Surrogate-model predictions

orthorhombic LaRh(010) deposited on tetragonal Pb2ZrTiO6(110) [perovskite (100)] | ML-predicted r²SCAN+rVV10 (remark: this method failed a lab check: work of separation) | work of separation W_sep: 2.6 J/m^2
orthorhombic CaAg(001) deposited on trigonal Ni2In3(0001) | ML-predicted r²SCAN+rVV10 | work of separation W_sep: 2 J/m^2
cubic SrMg(110) deposited on orthorhombic Te2SO7(010) | ML-predicted r²SCAN+rVV10 (remark: this method failed a lab check: work of separation) | work of separation W_sep: 1.3 J/m^2
Al2O3(01−12) (corundum type)–Sn(100) interface | ML-predicted r²SCAN+rVV10 (remark: this method failed a lab check: a work of adhesion's change between two substrates) | work of separation W_sep: 0.5 J/m^2
Fm-3m ErAs(100) on Fd-3m LiGa(100) | ML-predicted r²SCAN+rVV10 | work of separation W_sep: 1.1 J/m^2
R-3m PtTe(0001) on Pnma BaCu2S2(101) | ML-predicted r²SCAN+rVV10 (remark: this method failed a lab check: work of separation) | work of separation W_sep: 0.6 J/m^2
body-centered cubic Ta(110) deposited on orthorhombic K2S3(100) | ML-predicted r²SCAN+rVV10 (remark: this method failed a lab check: work of separation) | work of separation W_sep: 3.3 J/m^2
rock-salt NbN(100) deposited on cubic CdTe(110) | ML-predicted r²SCAN+rVV10 (remark: this method failed a lab check: work of separation) | work of separation W_sep: 0.7 J/m^2